compound, symmetry, functional, permittivity at 633 nm (ε1)
CaIrSb2, P4/nmm, ML-DFT-r2SCAN, -4
Pr4NiTeAsO, C2, ML-DFT-r2SCAN, 6
Y6ZnIn2Sn8Au4, P3m1, ML-DFT-r2SCAN, 5
CaCo2PdGa4, R-3m, ML-DFT-r2SCAN, -3
Au8P, I4/mmm, ML-DFT-r2SCAN, -14
TmPt, Pnma, ML-DFT-r2SCAN, 1
LuFeIr, P63mc, ML-DFT-r2SCAN, 1
MgZr5Ti4Nb2N9, Imma, ML-DFT-r2SCAN, -7